Surrogate-model predictions

ML-r2SCAN+rVV10 run on cubic ZrIr3(100)/tetragonal Si3Ge(210) [diamond structure (310)] (remark: this method failed a lab check: work of separation) finished: W_sep = 4.96 J m-2